Estimated by a model fitted to DFT

cubic Sc2O3 (Ia-3), complex of Li at a Sc site and a missing O atom by ML-predicted HSE06 (remark: shallow levels aren't counted) -> location of ε(+2/0) above the valence band edge 0.74 eV
ZrN (Fm-3m), vacancy-mediated Sr diffusion, rock-salt, on Zr's site, paired with a vacancy of Zr by ML-r2SCAN -> migration barrier 3.62 eV
baddeleyite-type HfO2, lutetium on the hafnium site next to a V_Hf vacancy by surrogate HSE06 -> binding energy (positive if they attract) (between neutral defects) 0.87 eV
InGaZnO4 (P2/m), V_Zn defect adjacent to Ta on the Zn sublattice, an ordered alloy by ML-estimated HSE06 -> binding energy (positive if they attract) (Fermi level at the conduction band's bottom) 1.8 eV
orthorhombic Si2N2O, Cu interstitial beside Na in place of one Si atom by ML-predicted HSE06 (remark: shallow levels aren't counted) -> -1/-2 level, VBM-referenced 2.82 eV
4H-SiC, one Pt atom in place of a host C atom as a nearest neighbour of an interstitial K atom by ML-HSE06 -> energy released by the reaction Pt_C(0) + K_i(+1) → Pt_C–K_i(+1) 0.52 eV
rhombohedral LaAlO3, F in place of one O atom next to a Co atom at an interstitial site by ML-estimated HSE06 -> stabilization energy of the pair in F_O(+1) + Co_i(+1) → F_O–Co_i(+2) -0.01 eV
litharge-type SnO, La occupying one Sn site next to an interstitial C atom by ML-estimated HSE06 -> neutral-state association energy 1.21 eV
zinc-blende BAs, vacant B site immediately neighbouring P occupying one B site by ML-predicted HSE06 -> neutral-state association energy 2.62 eV
wurtzite GaN, complex of F replacing a N atom and interstitial Be by surrogate HSE06 (remark: shallow levels aren't counted) -> thermodynamic charge transition level (+2/0) from the valence band 2.94 eV
Si, iron at an interstitial site adjacent to vanadium at an interstitial site by ML-HSE06 (remark: shallow levels aren't counted) -> (1+/0) defect level above the top of the valence band 0.89 eV
zinc-blende GaAs, As atom occupying a Ga site paired with Be substituting for Ga by ML-HSE06 -> equilibrium binding energy at the conduction band's bottom 0.07 eV
β-Ga2O3, chlorine atom at an interstitial site beside a molybdenum atom occupying a gallium site by ML-predicted HSE06 -> binding energy of the pair in charge state -1 0.61 eV
bixbyite In2O3, Mn_In-Zn_In pair by surrogate HSE06 -> complex binding energy for total charge +2 0.4 eV
wurtzite AlN (P63mc), first-neighbour pair formed by the C_Al substitutional defect and Sn on the Al sublattice by surrogate HSE06 (remark: shallow levels aren't counted) -> +1/0 charge-state transition energy above the VBM 3.38 eV
diamond, Sn substituting for C paired with Se on the C sublattice at nearest-neighbour distance by surrogate HSE06 -> binding energy in the neutral charge state -0.98 eV